formula, symmetry, method, cohesive energy (E_coh) [eV/atom]
PtSb₂As, #99, ML-r2SCAN, 3.61
Fe8Rh, P4/n, ML-r2SCAN, 4.79
TiTa8W2, C2/m, ML-r2SCAN, 7.67
CoMoC₂, #11, ML-r2SCAN, 6.21
La2Mg12Al7, P-3, ML-r2SCAN, 2.64
In6PbSn, Fm-3m, ML-r2SCAN, 2.46
W3CrNi4B4, Pmn21, ML-r2SCAN, 6.28
SrAl₂Bi₂O₇, #148, ML-r2SCAN, 5.23
LaNi4Sc, Cmmm, ML-r2SCAN, 4.79
Si20H13F3N2O2, P-1, ML-r2SCAN+rVV10, 4.20
Sr₂CaTi₃O₉, #42, ML-r2SCAN, 6.50
SnSb₂TePb₂, #166, ML-r2SCAN+rVV10, 3.05
Pa₃Tc₂PdRu₃, #67, ML-r2SCAN, 6.46
Rb2KTlF6, C2/m, ML-r2SCAN, 3.58
CsRbLi₄Sb₂, #25, ML-r2SCAN+rVV10, 2.35
Y₄Mn₂SnIr₃PdRh₃, #119, ML-r2SCAN, 5.59
Y₈Sc₃Ti₉Si₁₆, #14, ML-r2SCAN, 5.32
Mn₂V₃Ga₃Ni₃Pt₁₃, #38, ML-r2SCAN, 5.42
GaAu₂Sn₄, #12, ML-r2SCAN, 3.27
V4AuPtC2, P-6m2, ML-r2SCAN, 5.91
LiRaSb, #194, ML-r2SCAN+rVV10, 3.07
TiNi₄Ir₂Rh₂, #12, ML-r2SCAN, 5.63
Sc₃Ag₄Sb₄, #71, ML-r2SCAN, 3.52
AuIn5Se4S4, P-42m, ML-r2SCAN+rVV10, 3.47